Estimates for ideal, clean interfaces

* hexagonal Nb3Se4(11-20) on t-HfO2(001): ML-predicted r2SCAN+rVV10 (remark: this method failed a lab check: work of separation) interface separation energy 0.87 J/m²
* W5Si3-type V5Si3(110) on MgCu2-type YNi2(111): ML-predicted r2SCAN+rVV10 interface separation energy 3.58 J/m²
* P4/mmm TiAl(001) on P4/mmm MnPt(001): ML-predicted r2SCAN+rVV10 interface separation energy 5.05 J/m²
* tetragonal TiAl(001) on trigonal SrZn2P2(10-11): ML-predicted r2SCAN+rVV10 (remark: this method failed a lab check: work of separation) interface separation energy 2.82 J/m²
* Ce(111) on Ta-terminated Ta2AlC(0001): ML-predicted r2SCAN+rVV10 (remark: this method has passed no lab check, and failed one on pairs that react) work of interfacial separation per unit area 3.59 J/m²
* Pm-3m ScPt(110) on P2/c MgWO4(010): ML-predicted r2SCAN+rVV10 (remark: this method failed a lab check: work of separation) interface separation energy 1.15 J/m²
* P4mm BaTiO3(100) on P-3m1 CaZn2P2(10-11): ML-predicted r2SCAN+rVV10 interface separation energy 1.19 J/m²
* cubic TiW(111) [bcc (111)] on tetragonal TiGa3(001): ML-predicted r2SCAN+rVV10 interface separation energy 3.72 J/m²
* P63/mmc Mg(0001) on I41/amd YSi2(001): ML-predicted r2SCAN+rVV10 interface separation energy 1.83 J/m²
* hexagonal TaB2(0001) on body-centered cubic V(110): ML-predicted r2SCAN+rVV10 interface separation energy 6.35 J/m²
* P63/mmc AgAlO2(10-10) on Fm-3m CsF(100): ML-predicted r2SCAN+rVV10 interface separation energy 0.32 J/m²
* Im-3m Ir3Ge7(100) on P-6m2 WC(10-10): ML-predicted r2SCAN+rVV10 interface separation energy 2.94 J/m²
* ζ-Fe2N-type W2C(010) on tetragonal TiH2(101): ML-predicted r2SCAN+rVV10 interface separation energy 3.63 J/m²